{"compound": "Y4CuS3", "space_group": "P2/c, No. 13", "method": "ML-DFT (r2SCAN)", "plasma frequency [eV]": 2.36}
{"compound": "Hf3Zr5Ta2Nb2Ni3", "space_group": "Cmcm, No. 63", "method": "ML-DFT (r2SCAN)", "plasma frequency [eV]": 2.69}
{"compound": "ScNiCu", "space_group": "Pnma, No. 62", "method": "ML-r²SCAN, from the Fermi surface", "mean plasma frequency [eV]": 3.92}
{"compound": "Au8In2Ge", "space_group": "Immm, No. 71", "method": "ML-DFT (r2SCAN)", "plasma frequency [eV]": 5.98}